K(110) on MgTiO3(10−14) (ilmenite structure) / ML-r2SCAN+rVV10 (remark: this method failed a lab check) / work of separation W_sep: 0.62 J/m^2
Au(001) deposited on Sn-ended CaSnO3(010) / ML-r2SCAN+rVV10 (remark: this method failed a lab check) / work of separation W_sep: 1.25 J/m^2